amorphous Co57Zr22Y11Sr10 / ML-r²SCAN (remark: a learned potential made the glass) / ΔE_form 0.04 eV per atom
monolayer WSSe (S side down) on Ru(10-10) / ML-r2SCAN+rVV10 / energy per unit area to separate the interface into unrelaxed slabs 1.55 J m⁻²
PbZr0.75Sn0.25O3/PbHfO3 interface on a (001) SrTiO3 substrate / an ML model of a dielectric-dependent hybrid + spin-orbit coupling (remark: this method failed a lab check) / band offset CBM(PbHfO3) − CBM(PbZr0.75Sn0.25O3) 0.02 eV
Al0.125Ga0.875P/ZnSe0.8125Te0.1875 on Si0.875Ge0.125(001) / ML-HSE06 + spin-orbit coupling (remark: this method failed a lab check) / band offset VBM(Al0.125Ga0.875P) − VBM(ZnSe0.8125Te0.1875) -0.11 eV
GeCoFe4 (space group No. 164) / ML-r²SCAN / bulk modulus B 173 GPa
Lu2CuO4 (space group No. 2) / ML-r2SCAN+U+rVV10 / bulk modulus B 153 GPa
BiOSe (space group No. 139) / ML-r2SCAN+rVV10 / electron effective mass m* 0.265 m₀
melt-quenched amorphous (SiO2)0.87(Al2O3)0.087(ZrO2)0.043 / ML-r2SCAN+rVV10 (remark: a learned potential made the glass) / ΔE_form -3.00 eV per atom